Estimated by a model fitted to DFT

monoclinic HfO2, one La atom in place of a host Hf atom immediately neighbouring interstitial N
functional: ML-predicted HSE06
reaction energy gain for La_Hf(-1) + N_i(-1) → La_Hf–N_i(-2): 0.16 eV

rutile GeO2, B on Ge's site next to Cu on Ge's site
functional: ML-HSE06
binding energy (positive if they attract) (B_Ge(-1) + Cu_Ge(-3) → B_Ge–Cu_Ge(-4)): -0.71 eV

zinc-blende GaAs [F-43m], Si on Ga's site next to Ti on Ga's site
functional: surrogate HSE06
stabilization energy of the pair in Si_Ga(+1) + Ti_Ga(0) → Si_Ga–Ti_Ga(+1): 0 eV

wurtzite AlN, Ta on Al's site next to Zr on Al's site
functional: ML-predicted HSE06
remark: shallow levels aren't counted
+1/0 thermodynamic level (from VBM): 4.19 eV

tetragonal ZrO2, interstitial Ga atoms carrying total charge +3
functional: ML-estimated HSE06
migration enthalpy: 1.99 eV

wurtzite GaN [P63mc], interstitial N next to interstitial O
functional: ML-HSE06
energy gain upon N_i(+1) + O_i(+1) → N_i–O_i(+2): 1.42 eV

cubic Sc2O3 [Ia-3], Y_Sc-Zr_Sc complex
functional: estimated HSE06
binding energy (positive if they attract) (Y_Sc(0) + Zr_Sc(-1) → Y_Sc–Zr_Sc(-1)): 0.2 eV

rhombohedral LaAlO3, one Ga atom in place of a host Al atom and the Ga-on-La substitution side by side
functional: ML-HSE06
remark: shallow levels aren't counted
energy of the +2/+1 transition above the valence band top: 0.24 eV

HfZrO4 [Pc], nearest-neighbor pair of a vacant Hf site and substitutional N on the O sublattice, an ordered alloy
functional: ML-estimated HSE06
neutral binding energy: 4.79 eV

InGaZnO4 [P2/m], vacancy left by a missing Zn atom next to one Mn atom in place of a host Zn atom, an ordered alloy
functional: surrogate HSE06
binding energy (positive if they attract) (Fermi level at mid-gap): 0.72 eV

ZrSiO4 [I41/amd], Pd_int, q = +1, zircon-type
functional: ML-predicted HSE06
hopping barrier for long-range diffusion: 0.37 eV

diamond cubic Si [Fd-3m], complex of N at an interstitial site and one Si atom in an interstitial position at nearest-neighbour separation
functional: ML-predicted HSE06
neutral complex dissociation energy: 3.02 eV

hafnon (HfSiO4), complex of substitutional Ag on the Hf sublattice and a Si vacancy
functional: estimated HSE06
binding energy (positive if they attract) (Ag_Hf(-1) + v_Si(0) → Ag_Hf–v_Si(-1)): 1.36 eV

corundum (Al2O3), interstitial Al next to interstitial Cu
functional: ML-estimated HSE06
binding energy (positive if they attract) (Al_i(+3) + Cu_i(+1) → Al_i–Cu_i(+4)): -0.69 eV

h-BN [P63/mmc], nearest-neighbor pair of a copper interstitial and silicon replacing a boron atom
functional: ML-estimated HSE06
remark: shallow levels aren't counted
CBM-referenced depth of ε(+1/0): 3.05 eV

zinc-blende CdTe, vacancy of Cd next to interstitial Cu
functional: ML-HSE06
remark: shallow levels aren't counted
thermodynamic +1/-1 level above the valence band: 0.27 eV

beta-Si3N4, substitutional P on the N site immediately neighbouring a single Si vacancy
functional: ML-HSE06
remark: shallow levels aren't counted
ε(+3/+2) referenced to the valence band edge: 0.65 eV

alpha-SnO [P4/nmm], Na occupying one Sn site directly beside In substituting for Sn
functional: estimated HSE06
complex binding energy for total charge 0: 0.14 eV

β-Ga2O3, Ga monovacancy and the La-on-Ga substitution on neighbouring sites
functional: ML-estimated HSE06
fixed-charge binding energy for La_Ga(0) + v_Ga(-2) → La_Ga–v_Ga(-2): 0.81 eV

wurtzite ZnO, P_Zn substitution next to a Sn atom occupying a Zn site
functional: estimated HSE06
remark: shallow levels aren't counted
location of ε(+5/+3) above the valence band edge: 0.91 eV

diamond (carbon), substitutional oxygen atom complexed with vanadium in an interstitial position
functional: ML-predicted HSE06 hybrid DFT
binding energy (positive if they attract) (O_C(0) + vanadium_i(0) → O_C–vanadium_i(0)): 5.27 eV

Cu2O [Pn-3m], As on interstitial sites in charge state -1, cuprite
functional: ML-r2SCAN
kinetic barrier to long-range diffusion: 0.58 eV

diamond-cubic Ge, Sn on the Ge sublattice as a nearest neighbour of interstitial Cr
functional: ML-predicted HSE06
stabilization energy of the pair in Sn_Ge(0) + Cr_i(+1) → Sn_Ge–Cr_i(+1): 0.08 eV

SiGe, ordered as zinc blende (the real alloy is random), Al occupying one Si site with Ga at a site normally held by Si as its nearest neighbour
functional: estimated HSE06
binding energy for Al_Si(-1) + Ga_Si(-1) → Al_Si–Ga_Si(-2): -0.31 eV